ML estimates for possibly hypothetical materials (not first-principles results).

film of Fm-3m LiCl(100) on Pm-3m BaSnO3(100), lattice match 3 by ML-r2SCAN+rVV10 with HSE06 band edges => valence band offset E_v(film) − E_v(substrate) -0.20 eV
Pnma SnS(100) on Fd-3m C(111), fit 4 by ML-r2SCAN+rVV10 with HSE06 band edges => valence band offset E_v(film) − E_v(substrate) 0.67 eV
film of Fddd BaAu2P4(001) on P4/nmm WO3(001) by ML-r2SCAN+rVV10 with HSE06 band edges => valence band offset E_v(film) − E_v(substrate) 2.05 eV
film of Fm-3m LiCl(100) on P2/c InTaO4(010) by ML-r2SCAN+rVV10 with HSE06 band edges => valence band offset E_v(film) − E_v(substrate) 0.07 eV
Fm-3m CaS(100) on P21/c TaON(100) by ML-r2SCAN+rVV10 with HSE06 band edges => valence band offset E_v(film) − E_v(substrate) 1.30 eV
film of C2/c CaGa4O7(100) on Pmn21 Cu2MgSiSe4(010) by ML-r2SCAN+rVV10 with HSE06 band edges => valence band offset E_v(film) − E_v(substrate) -2.04 eV
film of P-43m Cu3TaSe4(110) on Pnma GeS(100) by ML-r2SCAN+rVV10 with HSE06 band edges => valence band offset E_v(film) − E_v(substrate) 0.11 eV
film of P4/mmm K2PdCl4(201) on P-4m2 AlInAs2(100) [zincblende (110)], lattice match 2 by ML-r2SCAN+rVV10 with HSE06 band edges => valence band offset E_v(film) − E_v(substrate) -2.44 eV
film of R3m GeTe(11-20) on P21/c TaON(100) by ML-r2SCAN+rVV10 with HSE06 band edges => valence band offset E_v(film) − E_v(substrate) 2.80 eV
P63mc CdSe(11-20) on Fm-3m Ba2MgWO6(111) by ML-r2SCAN+rVV10 with HSE06 band edges => valence band offset E_v(film) − E_v(substrate) 1.00 eV
Fm-3m Cs2TeCl6(110) on R-3m KLaO2(10-14) by ML-r2SCAN+rVV10 with HSE06 band edges => valence band offset E_v(film) − E_v(substrate) -1.68 eV
film of F-43m AlAs(100) on Cmcm InVO4(011) by ML-r2SCAN+rVV10 with HSE06 band edges => valence band offset E_v(film) − E_v(substrate) 2.98 eV
film of Fm-3m KCl(100) on F-43m CdS(111)A by ML-r2SCAN+rVV10 with HSE06 band edges => valence band offset E_v(film) − E_v(substrate) -2.19 eV
P4/nmm BiOI(001) on R-3m CuCrO2(1-102) by ML-r2SCAN+rVV10 with HSE06 band edges => valence band offset E_v(film) − E_v(substrate) -1.35 eV
film of P-31m SrSb2O6(11-20) on R-3 ZnPtF6(01-12) by ML-r2SCAN+rVV10 with HSE06 band edges => valence band offset E_v(film) − E_v(substrate) -0.22 eV
film of F-43m BAs(110) on Pnma La2TiO5(100) by ML-r2SCAN+rVV10 with HSE06 band edges => valence band offset E_v(film) − E_v(substrate) 3.25 eV
Pm-3m RbCaF3(100) on I41/a SrAu2O4(110) by ML-r2SCAN+rVV10 with HSE06 band edges => valence band offset E_v(film) − E_v(substrate) -3.07 eV
F-43m YNiSb(110) on P63/mmc MoTe2(0001), fit 2 by ML-r2SCAN+rVV10 with HSE06 band edges => valence band offset E_v(film) − E_v(substrate) 0.79 eV
film of I-42d ZnSiAs2(100) on R-3 YI3(0001) by ML-r2SCAN+rVV10 with HSE06 band edges => valence band offset E_v(film) − E_v(substrate) 1.51 eV
film of R-3 CaPdF6(01-12) on I4/m Ga2Te5(121), lattice match 2 by ML-r2SCAN+rVV10 with HSE06 band edges => valence band offset E_v(film) − E_v(substrate) -3.74 eV
film of F-43m ZrCoBi(110) on Fd-3m C(110), lattice match 4 by ML-r2SCAN+rVV10 with HSE06 band edges => valence band offset E_v(film) − E_v(substrate) 0.20 eV
film of P42/mnm SnO2(110) on Ia-3 AgSbF6(100) by ML-r2SCAN+rVV10 with HSE06 band edges => valence band offset E_v(film) − E_v(substrate) -0.58 eV
film of Pbam Pb3O4(100) on R-3c AlF3(0001) by ML-r2SCAN+rVV10 with HSE06 band edges => valence band offset E_v(film) − E_v(substrate) 4.68 eV
film of I-42d ZnSiAs2(110) on Cmc21 Mg2PN3(100) by ML-r2SCAN+rVV10 with HSE06 band edges => valence band offset E_v(film) − E_v(substrate) 0.81 eV